We used a machine-learned model to estimate what the named method would give for every value below; these are not calculations or measurements. Some random noise has been added.

If estimated HSE06 is used for an interstitial Na atom in the first coordination shell of a single Nb atom replacing Be in BeO, the resulting pair binding energy (energy of the isolated neutral defects minus that of the neutral pair) is -0.5 eV.
Estimated HSE06 | Li substituting for Ge paired with vanadium at an interstitial site at nearest-neighbour distance in quartz-type GeO2 | neutral complex binding energy | about 9.6 eV
Q: What is the estimated HSE06 binding energy (cost of moving the two defects far apart, all species neutral) for an extra N atom between lattice sites and the O_i defect on neighbouring sites in ZnO (P63mc)? A: about 2.99 eV.
For the binding energy (energy released when two neutral defects form a neutral pair) for a complex of Sc substituting for Hf and Li at an interstitial site at nearest-neighbour separation in HfO2 (P21/c), the estimated HSE06 value is 4.9 eV.
The predicted pair binding strength (energy by which the neutral pair lies below its separate neutral constituents) for Ag substituting for Si with the Ga-on-Si substitution as its nearest neighbour in Si, using estimated HSE06, is 0.3 eV.
As for an interstitial Cr atom directly beside the Nb_i defect in Si, the pair binding energy (neutral charge states, negative if unbound) with estimated HSE06 comes out at 1.0 eV.
The estimated r2SCAN data give the work of separation for Cu(001) on ζ-Fe2N-type V2C(111) with 0.64 ML of C trapped beneath the film (remark: not checked against measurements) as about 2.1 J/m².
With estimated HSE06, the binding energy (energy released when two neutral defects form a neutral pair) for the H_O substitutional defect in the first coordination shell of an interstitial Mo atom in polar orthorhombic HfO2 is 3.3 eV.
For the work of separation (relaxed separated slabs minus the joined interface, per unit area, with the impurity on its preferred side) of NiAl(110) on anti-rutile-type Ti2N(110) with a sheet density of 4.8e14 Cr atoms per cm² where the two meet (remark: not checked against measurements), estimated r2SCAN yields 3.23 J/m².
Estimated HSE06 | the C3SnV complex in silicon (remark: all defects neutral) | cumulative binding energy | 1.98 eV
Our estimated r2SCAN estimate of the bulk-to-interface transfer energy (dopant energy at the best interface site minus that in the semiconductor) for the W/Si(110) interface with Zn substituting for Si (remark: an idealized interface) is -1.1 eV.
The table lists the estimated r2SCAN+rVV10 relaxed work of adhesion for the Ir(111)/PtCoO2(01-12) (delafossite structure) interface after the addition of an amount of F equivalent to 0.42 ML (remark: this method has passed no lab check, and failed one on pairs that react) as 0.4 J/m².
For the defect in Ge made by adding Ag at an interstitial site to a vacancy whose nearest neighbours include one C, we find the estimated HSE06 interstitial detachment energy (cost of moving the added interstitial far from the cluster, all species neutral) to be 4.2 eV.
Next is an interface holding B at a coverage of 2/3 ML between Cr(110) and rock salt-type NaF(001) (remark: this method failed a lab check: a work of adhesion's change between two substrates), where estimated r2SCAN+rVV10 puts the relaxed film-substrate work of separation at 0.4 J/m².
Result for YAlO3(100) (orthorhombic perovskite structure) coated with RuAl(110), with N at 9.2 atoms per nm² at the boundary (remark: not checked against measurements), estimated r2SCAN level, relaxed interfacial work of separation: 0.86 J/m2.
Our estimated HSE06 estimate of the pair binding energy (neutral charge states, negative if unbound) for one Ga atom in place of a host Ge atom and a vacant Ge site in adjacent positions in the rutile GeO2 lattice is about -0.3 eV.
